Predictions of a model fitted to DFT for real and hypothetical materials (not calculations):

| Crystal | Symmetry | Functional | Modulus of rigidity [GPa] |
|---|---|---|---|
| Sr4Ge4Te8Se3 | #11 | ML-r2SCAN+rVV10 | 16.6 |